* Cu3SbP4 [I-42m], neutral Cu vacancy: ML-r²SCAN+rVV10 ΔM_tot per vacancy 0.000 Bohr magnetons
* Sr3S2Cl2 [I213]: ML-r²SCAN+rVV10 shifted to the HSE06 gap Abbe number 25.6
* Ni3AuAs8 [R-3]: ML-DFT (r2SCAN) R(650 nm) 59.8 %
* Nd₃Y₆Cu₆Sn₂ [Cmmm]: ML-DFT (r2SCAN) abs. cross section per particle volume (small sphere in water, 700–1350 nm) 6.45 μm²/μm³
* W₃In₅ [Cmmm]: ML-DFT (r2SCAN) imaginary part of the relative permittivity at 633 nm 23.3
* Nb₄VN₆ [P-31m]: ML-DFT (r2SCAN) smallest principal value of unscreened ħω_p 2.00 eV
* AcAgSe₂ [P2₁/c], Ag self-interstitial (Agᵢ): ML-hybrid DFT (HSE06) (remark: further charges may be stable) E_CBM - E(1+/0) 0.00 eV
* ScGaSeS₂ [Cmc2₁], at 300 K: ML-r²SCAN+rVV10 κ_lat (c axis) 7.0 W/(m K)
* Ac₂Si₂O₇ [P2₁/c], at 300 K: ML-DFT (r2SCAN) four-phonon share of heat-carrying phonon scattering in per cent 14.5
* C10H4Cl2O4S4 [P21/c]: ML-r²SCAN+rVV10 mean atomic volume 13.4 Å3/atom
* Mg₁₃Zr₅ScIr₃ [P4/mmm]: ML-DFT (r2SCAN) product of resistivity and mean free path 25.5 ×10⁻¹⁶ Ω m²
* NaInMo₂O₈ [P-6m2]: ML-DFT (r2SCAN) Fröhlich coupling constant α for holes 6.8
* LaGeAs₂ [I-42d]: ML-HSE06+D3 ρ_calc 6.43 g/cm³
* IrLiV₂O₈ [P-3m1]: ML-r²SCAN+U m*h,∥c 8.4 m0
* Nb₁₁Ga₃Ni₁₂W₁₀ [I4mm]: ML-DFT (r2SCAN) min(E_non-FM) − EFM 0 meV per magnetic atom
* Y₃Pt₄Si₄ [Immm]: ML-DFT (r2SCAN) N(EF) with SOC 0.489 per eV per atom